Task: estimate the ML-r2SCAN+rVV10 result for a-Bi90N10 (at.%, ρ = 2.456 g/cm³) (remark: a learned potential made the glass).
Answer: Young's modulus 43 GPa

Task: estimate the ML-r2SCAN+rVV10 result for amorphous 36.3BaO·17Nb2O5·31.6TiO2·15.2ZrO2 (remark: a learned potential made the glass).
Answer: Young's modulus 69 GPa

Q: What does ML-DFT (r2SCAN) give for Zr67Al33 metallic glass (remark: a learned potential made the glass; the modulus is about 15% above a fully relaxed glass's)?
A: The Young's modulus is 97 GPa.

Task: estimate the ML-r2SCAN+rVV10 result for a-Ge40Te14S46 (remark: a learned potential made the glass).
Answer: Young's modulus 24 GPa

Task: estimate the ML-r2SCAN+rVV10 result for amorphous 30.1Nb2O5·20.3Y2O3·37.6TeO2·12TiO2 (remark: a learned potential made the glass).
Answer: Young's modulus 76 GPa

Task: estimate the ML-r2SCAN+rVV10 result for a-Al0.48Si0.38Ca0.14O0.896N0.483 (remark: a learned potential made the glass).
Answer: Young's modulus 143 GPa

Task: estimate the ML-r2SCAN+rVV10 result for amorphous 36.1B2O3·35.4SnO2·28.6SiO2 (remark: a learned potential made the glass).
Answer: Young's modulus 52 GPa

Q: What does ML-r2SCAN+rVV10 give for a-Ge30Sb21Se11S38 (remark: a learned potential made the glass)?
A: The Young's modulus is 27 GPa.

Task: estimate the ML-r2SCAN+rVV10 result for amorphous Zr53Bi36Hf11 oxide (remark: a learned potential made the glass).
Answer: Young's modulus 93 GPa

Task: estimate the ML-r2SCAN+rVV10 result for amorphous Ge38Sb30Te26Se6 (remark: a learned potential made the glass).
Answer: Young's modulus 34 GPa

Q: What does ML-DFT (r2SCAN) give for Co59Nb28Y13 metallic glass (remark: a learned potential made the glass; the modulus is about 15% above a fully relaxed glass's)?
A: The Young's modulus is 106 GPa.

Q: What does ML-r2SCAN+rVV10 give for amorphous H44B29N20C7 at 2.007 g/cm³ (remark: a learned potential made the glass)?
A: The Young's modulus is 156 GPa.

Task: estimate the ML-r2SCAN+rVV10 result for amorphous 62.9SiO2·25.8Al2O3·11.3SnO2 (remark: a learned potential made the glass).
Answer: Young's modulus 90 GPa

Task: estimate the ML-r2SCAN+rVV10 result for amorphous Ge10Sb13Te77 (remark: a learned potential made the glass).
Answer: Young's modulus 20 GPa

Q: What does ML-r2SCAN+rVV10 give for amorphous 69Ta2O5·31Sc2O3 (remark: a learned potential made the glass)?
A: The Young's modulus is 104 GPa.

Task: estimate the ML-r2SCAN+rVV10 result for a-Ge38As33Te29 (remark: a learned potential made the glass).
Answer: Young's modulus 34 GPa

Q: What does ML-r2SCAN+rVV10 give for glassy Al0.41Hf0.34Si0.25O1.28N0.34 (remark: a learned potential made the glass)?
A: The Young's modulus is 146 GPa.

Task: estimate the ML-r2SCAN+rVV10 result for a-Sn30B15C48H7 (ρ = 2.698 g/cm³) (remark: a learned potential made the glass).
Answer: Young's modulus 190 GPa

Task: estimate the ML-r2SCAN+rVV10 result for a-Ge43Si24Te33 (remark: a learned potential made the glass).
Answer: Young's modulus 46 GPa

Q: What does ML-r2SCAN+rVV10 give for amorphous Sn72Si16Ge12 oxide (remark: a learned potential made the glass)?
A: The Young's modulus is 103 GPa.

Q: What does ML-DFT (r2SCAN) give for Fe84Y6B10 metallic glass (remark: a learned potential made the glass; the modulus is about 15% above a fully relaxed glass's)?
A: The Young's modulus is 130 GPa.

Task: estimate the ML-r2SCAN+rVV10 result for amorphous Ti59Si36Ni5 oxide (remark: a learned potential made the glass).
Answer: Young's modulus 86 GPa

Q: What does ML-r2SCAN+rVV10 give for a-(MgO)0.79(TiO2)0.21 (remark: a learned potential made the glass)?
A: The Young's modulus is 123 GPa.

Task: estimate the ML-r2SCAN+rVV10 result for amorphous 51.7HfO2·36SiO2·12.4Al2O3 (remark: a learned potential made the glass).
Answer: Young's modulus 114 GPa